Estimated by a model fitted to DFT

1. quartz (SiO₂) (#154), Mg_Si-Zn_Si: ML-predicted hybrid DFT (HSE06) (remark: shallow levels aren't counted) (−/2−) double acceptor level above the valence band 3.63 eV